Estimates, from a fitted model

# ML-estimated band gap [eV]; ML-estimated shear modulus [gigapascals]; ML-estimated room-temperature thermal conductivity [W/mK]
Tb₃WN₇ | 1.92, 76, 4.59
RbTa2LaS10 | 1.84, 13.9, 0.96
CuHg₃C₆O₆N₆Cl₂ | 3.09, 9.0, 1.44
Dy₀.₀₂VBi₀.₉₈O₄ | 2.56, 36.4, 1.90
Hg0.97Cd0.03Cr2Se4 | 0.72, 25.5, 1.74
Li₂Ca₂Mg₂Ge₂N₆ | 3.45, 71, 3.96
Tb4Te3Se4 | 0.90, 24.5, 1.74
Pr₁.₈₈La₀.₁₂Hf₂O₇ | 4.99, 91, 1.82